According to ML-r2SCAN with HSE06's shift, amorphous Si7Se93 (remark: a learned potential made the glass; this method failed a lab check) has a predicted optical band gap E_g from the Tauc plot of 1.53 eV.
At the ML-r2SCAN with HSE06's shift level, amorphous Ti47La27W26 oxide (remark: a learned potential made the glass; this method failed a lab check) shows a predicted optical band gap E_g from the Tauc plot of 4.17 eV.
According to ML-r2SCAN with HSE06's shift, amorphous Mo56Si44 oxide (remark: a learned potential made the glass; this method failed a lab check) has a predicted optical band gap E_g from the Tauc plot of 4.16 eV.
At the ML-r2SCAN with HSE06's shift level, Se58Zr33Sb9 glass (remark: a learned potential made the glass; this method failed a lab check) shows a predicted optical band gap E_g from the Tauc plot of 1.82 eV.
At the ML-r2SCAN with HSE06's shift level, amorphous Ge12Fe88 (remark: a learned potential made the glass; this method failed a lab check) shows a predicted optical band gap E_g from the Tauc plot of 3.01 eV.
At the ML-r2SCAN with HSE06's shift level, Se57Ge26Ga17 glass (remark: a learned potential made the glass; this method failed a lab check) shows a predicted optical band gap E_g from the Tauc plot of 1.33 eV.
At the ML-r2SCAN with HSE06's shift level, amorphous Si0.71Ti0.18Ca0.11O1.005N0.59 (remark: a learned potential made the glass; this method failed a lab check) shows a predicted optical band gap E_g from the Tauc plot of 3.66 eV.
At the ML-r2SCAN with HSE06's shift level, amorphous Si17Sn10Hf73 (remark: a learned potential made the glass; this method failed a lab check) shows a predicted optical band gap E_g from the Tauc plot of 2.71 eV.
According to ML-r2SCAN with HSE06's shift, Te60Se16Ge14Ga10 glass (remark: a learned potential made the glass; this method failed a lab check) has a predicted optical band gap E_g from the Tauc plot of 0.71 eV.
At the ML-r2SCAN with HSE06's shift level, amorphous As14In18P8Ba60 (remark: a learned potential made the glass; this method failed a lab check) shows a predicted optical band gap E_g from the Tauc plot of 1.62 eV.
According to ML-r2SCAN with HSE06's shift, Se34Ga32Si26Ge8 glass (remark: a learned potential made the glass; this method failed a lab check) has a predicted optical band gap E_g from the Tauc plot of 1.23 eV.
At the ML-r2SCAN with HSE06's shift level, S60Zr33As7 glass (remark: a learned potential made the glass; this method failed a lab check) shows a predicted optical band gap E_g from the Tauc plot of 2.37 eV.